Estimates for ideal, clean interfaces

| crystal | method | remark | ideal work of separation [J/m2] |
|---|---|---|---|
| P-62m Pt2Ge(11-21) on P42/mnm TaO2(100) | surrogate r2SCAN+rVV10 | - | 1.4 |
| LaCd(100) [Pm-3m]/RbErS2(10-11) [R-3m] junction | surrogate r2SCAN+rVV10 | this method failed a lab check: work of separation | 1.22 |
| LaCuO3(10-14) [R-3c]/manganese arsenide (10-10) [P6_3/mmc] junction | surrogate r2SCAN+rVV10 | - | 2.54 |
| AlGaAs2(112) [P-4m2] [zincblende (110)]/silver iodide (110) [F-43m] junction | surrogate r2SCAN+rVV10 | - | 0.39 |
| chromium(110) [Im-3m]/actinium oxychloride (001) [P4/nmm] junction | surrogate r2SCAN+rVV10 | this method failed a lab check: work of separation | 0.68 |
| Fm-3m ErSb(100) on I4/mcm Zr2Si(101) | surrogate r2SCAN+rVV10 | - | 1.92 |
| nickel(001) coating on calcium tungstate (001) (scheelite type) | surrogate r2SCAN+rVV10 | this method failed a lab check: a work of adhesion's change between two substrates | 1.18 |
| dititanium nitride (110) [P4_2/mnm]/dimolybdenum nitride (001) [I4_1/amd] junction | surrogate r2SCAN+rVV10 | - | 4.73 |
| P63/mmc Zn(10-10) on C2/m NbTe2(20-1) | surrogate r2SCAN+rVV10 | - | 0.62 |
| niobium diarsenide (001) [C2/m]/gallium oxide (01-12) [R-3c] junction | surrogate r2SCAN+rVV10 | this method failed a lab check: work of separation | 2.09 |
| I4/mcm Fe2B(001) on C2/m Ni3Sn4(100) | surrogate r2SCAN+rVV10 | - | 3.25 |
| dicobalt boride (110) [I4/mcm]/hafnium(0001) [P6_3/mmc] junction | surrogate r2SCAN+rVV10 | - | 5.08 |